Approximate values from a learned model for known or invented materials

| compound | theory | remark | threshold-voltage change (ΔV_TH) [V] |
|---|---|---|---|
| stack with a mixed oxide of neodymium (50%) and titanium (50%) between amorphous SiO₂ and amorphous HfO₂ | ML-r²SCAN | a learned potential made the glass; this method failed a lab check; the HfO2 is largely crystalline | -0.30 |
| amorphous SiO2/HfO2 with an oxide layer of 50% Sr and 50% Y | ML-r²SCAN | a learned potential made the glass; this method failed a lab check; the HfO2 is largely crystalline | -0.84 |
| stack with a mixed oxide of vanadium (50%) and ytterbium (50%) between amorphous SiO₂ and amorphous HfO₂ | ML-r²SCAN | a learned potential made the glass; this method failed a lab check; the HfO2 is largely crystalline | -0.12 |
| amorphous SiO₂/HfO₂ with a mixed-oxide dipole layer (50% Be, 50% Ho, 10.9×10¹⁴ cations/cm²) | ML-r²SCAN | a learned potential made the glass; this method failed a lab check; the HfO2 is largely crystalline | -0.18 |
| amorphous SiO₂/HfO₂ with a mixed-oxide dipole layer (50% Tc, 50% Lu, 10.9×10¹⁴ cations/cm²) | ML-r²SCAN | a learned potential made the glass; this method failed a lab check; the HfO2 is largely crystalline | -0.18 |
| stack with a mixed oxide of germanium (75%) and yttrium (25%) between amorphous SiO₂ and amorphous HfO₂ | ML-r²SCAN | a learned potential made the glass; this method failed a lab check; the HfO2 is largely crystalline | -0.12 |
| amorphous SiO2/HfO2 with an oxide layer of 75% V and 25% La | ML-r²SCAN | a learned potential made the glass; this method failed a lab check; the HfO2 is largely crystalline | -0.32 |
| stack with a mixed oxide of praseodymium (50%) and tellurium (50%) between amorphous SiO₂ and amorphous HfO₂ | ML-r²SCAN | a learned potential made the glass; this method failed a lab check; the HfO2 is largely crystalline | -0.60 |
| stack with a mixed oxide of europium (75%) and tellurium (25%) between amorphous SiO₂ and amorphous HfO₂ | ML-r²SCAN | a learned potential made the glass; this method failed a lab check; the HfO2 is largely crystalline | -0.48 |
| stack with a mixed oxide of lanthanum (50%) and tungsten (50%) between amorphous SiO₂ and amorphous HfO₂ | ML-r²SCAN | a learned potential made the glass; this method failed a lab check; the HfO2 is largely crystalline | -0.42 |
| stack with a mixed oxide of scandium (75%) and boron (25%) between amorphous SiO₂ and amorphous HfO₂ | ML-r²SCAN | a learned potential made the glass; this method failed a lab check; the HfO2 is largely crystalline | -0.13 |
| stack with a mixed oxide of barium (75%) and tantalum (25%) between amorphous SiO₂ and amorphous HfO₂ | ML-r²SCAN | a learned potential made the glass; this method failed a lab check; the HfO2 is largely crystalline | -1.12 |
| amorphous SiO2/HfO2 with an oxide layer of 75% Pm and 25% Sm | ML-r²SCAN | a learned potential made the glass; this method failed a lab check; the HfO2 is largely crystalline | -0.54 |
| stack with a mixed oxide of beryllium (75%) and molybdenum (25%) between amorphous SiO₂ and amorphous HfO₂ | ML-r²SCAN | a learned potential made the glass; this method failed a lab check; the HfO2 is largely crystalline | 0.08 |
| amorphous SiO2/HfO2 with an oxide layer of 75% V and 25% Nb | ML-r²SCAN | a learned potential made the glass; this method failed a lab check; the HfO2 is largely crystalline | -0.24 |
| amorphous SiO2/HfO2 with an oxide layer of 50% Ag and 50% V | ML-r²SCAN | a learned potential made the glass; this method failed a lab check; the HfO2 is largely crystalline | -0.62 |
| amorphous SiO2/HfO2 with an oxide layer of 75% Y and 25% V | ML-r²SCAN | a learned potential made the glass; this method failed a lab check; the HfO2 is largely crystalline | -0.31 |
| stack with a mixed oxide of aluminum (75%) and phosphorus (25%) between amorphous SiO₂ and amorphous HfO₂ | ML-r²SCAN | a learned potential made the glass; this method failed a lab check; the HfO2 is largely crystalline | 0.06 |
| amorphous SiO2/HfO2 with an oxide layer of 75% Ra and 25% Ti | ML-r²SCAN | a learned potential made the glass; this method failed a lab check; the HfO2 is largely crystalline | -0.93 |
| amorphous SiO₂/HfO₂ with a mixed-oxide dipole layer (50% Nd, 50% Zr, 10.9×10¹⁴ cations/cm²) | ML-r²SCAN | a learned potential made the glass; this method failed a lab check; the HfO2 is largely crystalline | -0.35 |
| stack with a mixed oxide of dysprosium (75%) and thulium (25%) between amorphous SiO₂ and amorphous HfO₂ | ML-r²SCAN | a learned potential made the glass; this method failed a lab check; the HfO2 is largely crystalline | -0.35 |
| stack with a mixed oxide of gadolinium (75%) and niobium (25%) between amorphous SiO₂ and amorphous HfO₂ | ML-r²SCAN | a learned potential made the glass; this method failed a lab check; the HfO2 is largely crystalline | -0.30 |
| amorphous SiO2/HfO2 with an oxide layer of 75% Pa and 25% W | ML-r²SCAN | a learned potential made the glass; this method failed a lab check; the HfO2 is largely crystalline | -0.24 |
| stack with a mixed oxide of samarium (50%) and vanadium (50%) between amorphous SiO₂ and amorphous HfO₂ | ML-r²SCAN | a learned potential made the glass; this method failed a lab check; the HfO2 is largely crystalline | -0.29 |